A fitted model's guesses:

Compound & Space group & System & Method & Remark & Donor level (+1/0) above Ev [eV] \\
\hline
Mg₁₂Ag₃Bi₂Au₃S₂O₁₉ & No. 5 & Br-on-O substitution (BrO) & ML-DD-RSH-CAM & further charges may be stable & 2.2 \\